Formula, Space group, Case, Method, Remark, Result
C5H5BrN2, "P2_1/c, No. 14", "Br self-interstitial, in the growth that favours it most", ML-r2SCAN with HSE06 band edges, further charges may be stable, defect formation energy E^f for a mid-gap Fermi level 2.41 eV
CdTe/Ga0.125In0.875P on a (110) GaSb substrate, -, -, ML-HSE06+SOC, this method failed a lab check, valence band discontinuity ΔE_v (positive if higher in CdTe) 0.40 eV
Sc2Zr5SnB2, P4/mbm, (110) surface, ML-r2SCAN, -, surface energy γ 1.69 J/m^2
Ba3SrCa4Mn4Te12, P212121, -, ML-r2SCAN+rVV10, -, average electron effective mass 0.99 m_0
F-43m ZnS(110) on top of R-3m ScAlCO(01-12), -, -, ML-r2SCAN+rVV10 with HSE06 band edges, -, valence band discontinuity ΔE_v (positive if higher in ZnS) -1.84 eV
FeLaSi, "Pnma, No. 62", -, ML-r2SCAN, -, room-temperature resistivity 188 μΩ-cm
amorphous Ge14Sb11Te60Se15 (at.%), -, -, ML-r2SCAN+D3, a learned potential made the glass, E_form 0.01 eV atom⁻¹
ZnGa3ON3, P1, Li on Zn's site, ML-r2SCAN with HSE06 band edges, further charges may be stable, charge-state transition level (0/-1) referenced to the VBM 0.75 eV